According to an ML model of a dielectric-dependent hybrid + spin-orbit coupling, LaAl0.5Sc0.5O3/YScO3 on SrTiO3(001) (remark: this method failed a lab check) has a conduction band step from LaAl0.5Sc0.5O3 to YScO3 of 0.41 eV. At the ML model of a dielectric-dependent hybrid + spin-orbit coupling level, the β-Ga2O3/β-(InxGa1−x)2O3 (x = 0.25) interface grown on β-Al0.25Ga1.75O3(010) (remark: this method failed a lab check) shows a conduction band step from β-Ga2O3 to β-In0.5Ga1.5O3 of -0.54 eV. According to an ML model of a dielectric-dependent hybrid + spin-orbit coupling, the PbZrO3/LaAlO3 interface grown on SrHf0.25Ti0.75O3(001) (remark: this method failed a lab check) has a conduction band step from PbZrO3 to LaAlO3 of 1.22 eV. At the ML model of a dielectric-dependent hybrid + spin-orbit coupling level, the La0.5Y0.5Al0.75In0.25O3/BaxSr1−xGeO3 (x = 0.5) interface grown on KNbO3(001) (remark: this method failed a lab check) shows a conduction band step from La0.5Y0.5Al0.75In0.25O3 to Ba0.5Sr0.5GeO3 of -4.04 eV. At the ML model of a dielectric-dependent hybrid + spin-orbit coupling level, the PbHfxGe1−xO3 (x = 0.5)/BaxSr1−xTiO3 (x = 0.5) interface grown on Ca0.5Pb0.5SnO3(001) (remark: this method failed a lab check) shows a conduction band step from PbHf0.5Ge0.5O3 to Ba0.5Sr0.5TiO3 of -0.53 eV. According to an ML model of a dielectric-dependent hybrid + spin-orbit coupling, the SrTiO3/La0.5Y0.5Sc0.5Lu0.5O3 interface grown on KTaO3(001) (remark: this method failed a lab check) has a conduction band step from SrTiO3 to La0.5Y0.5Sc0.5Lu0.5O3 of 3.14 eV. According to an ML model of a dielectric-dependent hybrid + spin-orbit coupling, the LaGaxSc1−xO3 (x = 0.5)/KTaO3 interface grown on KTa0.25Nb0.75O3(001) (remark: this method failed a lab check) has a conduction band step from LaGa0.5Sc0.5O3 to KTaO3 of -2.88 eV. According to an ML model of a dielectric-dependent hybrid + spin-orbit coupling, the BaTixGe1−xO3 (x = 0.75)/PbTiO3 interface grown on GdScO3(001) (remark: this method failed a lab check) has a conduction band step from BaTi0.75Ge0.25O3 to PbTiO3 of 0.04 eV. At the ML model of a dielectric-dependent hybrid + spin-orbit coupling level, the AgTaO3/LaxBi1−xScO3 (x = 0.5) interface grown on LaScO3(001) (remark: this method failed a lab check) shows a conduction band step from AgTaO3 to La0.5Bi0.5ScO3 of 0.69 eV. At the ML model of a dielectric-dependent hybrid + spin-orbit coupling level, LaAl0.25Y0.75O3/CaZrO3 on SrZrO3(001) (remark: this method failed a lab check) shows a conduction band step from LaAl0.25Y0.75O3 to CaZrO3 of -1.13 eV. At the ML model of a dielectric-dependent hybrid + spin-orbit coupling level, the β-AlInxGa1−xO3 (x = 0.25)/β-Al0.5In0.25Ga1.25O3 interface grown on β-Ga2O3(010) (remark: this method failed a lab check) shows a conduction band step from β-AlIn0.25Ga0.75O3 to β-Al0.5In0.25Ga1.25O3 of -0.40 eV. According to an ML model of a dielectric-dependent hybrid + spin-orbit coupling, Ba0.5Ca0.5HfO3/K0.5Ag0.5Ta0.25Nb0.75O3 on K0.5Na0.5TaO3(001) (remark: this method failed a lab check) has a conduction band step from Ba0.5Ca0.5HfO3 to K0.5Ag0.5Ta0.25Nb0.75O3 of -2.53 eV. At the ML model of a dielectric-dependent hybrid + spin-orbit coupling level, the β-(AlxGa1−x)2O3 (x = 0.625)/β-(AlxGa1−x)2O3 (x = 0.75) interface grown on β-Al0.5In0.5GaO3(−201) (remark: this method failed a lab check) shows a conduction band step from β-Al1.25Ga0.75O3 to β-Al1.5Ga0.5O3 of 0.17 eV. At the ML model of a dielectric-dependent hybrid + spin-orbit coupling level, SrZrO3/KTaO3 on PbZrO3(001) (remark: this method failed a lab check) shows a conduction band step from SrZrO3 to KTaO3 of -1.88 eV. According to an ML model of a dielectric-dependent hybrid + spin-orbit coupling, SrHfO3/LaScO3 on K0.5Ag0.5NbO3(001) (remark: this method failed a lab check) has a conduction band step from SrHfO3 to LaScO3 of 0.41 eV. At the ML model of a dielectric-dependent hybrid + spin-orbit coupling level, the KxNa1−xTaO3 (x = 0.5)/SrZrO3 interface grown on BaSnO3(001) (remark: this method failed a lab check) shows a conduction band step from K0.5Na0.5TaO3 to SrZrO3 of 1.82 eV. At the ML model of a dielectric-dependent hybrid + spin-orbit coupling level, the BaHfxSn1−xO3 (x = 0.75)/BaSnxGe1−xO3 (x = 0.25) interface grown on PbSnO3(001) (remark: this method failed a lab check) shows a conduction band step from BaHf0.75Sn0.25O3 to BaSn0.25Ge0.75O3 of -4.03 eV. At the ML model of a dielectric-dependent hybrid + spin-orbit coupling level, the β-AlGaO3/β-AlInxGa1−xO3 (x = 0.25) interface grown on β-Al1.5In0.5O3(001) (remark: this method failed a lab check) shows a conduction band step from β-AlGaO3 to β-AlIn0.25Ga0.75O3 of -0.37 eV. At the ML model of a dielectric-dependent hybrid + spin-orbit coupling level, the β-Al0.75In0.5Ga0.75O3/β-(AlxGa1−x)2O3 (x = 0.125) interface grown on β-Al0.75In0.5Ga0.75O3(−201) (remark: this method failed a lab check) shows a conduction band step from β-Al0.75In0.5Ga0.75O3 to β-Al0.25Ga1.75O3 of -0.19 eV. According to an ML model of a dielectric-dependent hybrid + spin-orbit coupling, BaTi0.75Ge0.25O3/LaAl0.25Sc0.75O3 on KNbO3(001) (remark: this method failed a lab check) has a conduction band step from BaTi0.75Ge0.25O3 to LaAl0.25Sc0.75O3 of 2.86 eV. According to an ML model of a dielectric-dependent hybrid + spin-orbit coupling, the LaAlxSc1−xO3 (x = 0.75)/PbTiO3 interface grown on PbHf0.75Sn0.25O3(001) (remark: this method failed a lab check) has a conduction band step from LaAl0.75Sc0.25O3 to PbTiO3 of -2.41 eV. At the ML model of a dielectric-dependent hybrid + spin-orbit coupling level, the CaHfxSn1−xO3 (x = 0.75)/AgSbO3 interface grown on SrTiO3(001) (remark: this method failed a lab check) shows a conduction band step from CaHf0.75Sn0.25O3 to AgSbO3 of -4.04 eV. According to an ML model of a dielectric-dependent hybrid + spin-orbit coupling, β-In0.25Ga1.75O3/β-Al1.25In0.5Ga0.25O3 on β-Al1.5In0.5O3(001) (remark: this method failed a lab check) has a conduction band step from β-In0.25Ga1.75O3 to β-Al1.25In0.5Ga0.25O3 of 0.59 eV. According to an ML model of a dielectric-dependent hybrid + spin-orbit coupling, the β-Al0.5In0.25Ga1.25O3/β-Al1.25In0.5Ga0.25O3 interface grown on β-Al0.25In0.25Ga1.5O3(−201) (remark: this method failed a lab check) has a conduction band step from β-Al0.5In0.25Ga1.25O3 to β-Al1.25In0.5Ga0.25O3 of 0.40 eV.